Estimated by a model fitted to DFT

4H-silicon carbide, O–S complex (O$_{\mathrm{C}}$–S$_{\mathrm{Si}}$) / ML-HSE06 (remark: shallow levels aren't counted) / trap level E$_t$ − E$_v$ (+/2+): 2.06 eV
theta-alumina, Cu–Re complex (Cu$_{\mathrm{Al}}$–Re$_{\mathrm{Al}}$) / surrogate HSE06 / complex binding energy ((Cu$_{\mathrm{Al}}$–Re$_{\mathrm{Al}}$)$^{+}$ formed from Cu$_{\mathrm{Al}}^{-}$ + Re$_{\mathrm{Al}}^{2+}$, positive means attraction): 1.19 eV
baddeleyite-type hafnium oxide, Hf–Li complex (Hf$_{\mathrm{i}}$–Li$_{\mathrm{i}}$) / ML-estimated HSE06 / complex binding energy ((Hf$_{\mathrm{i}}$–Li$_{\mathrm{i}}$)$^{+}$ formed from Hf$_{\mathrm{i}}^{0}$ + Li$_{\mathrm{i}}^{+}$, positive means attraction): 0.42 eV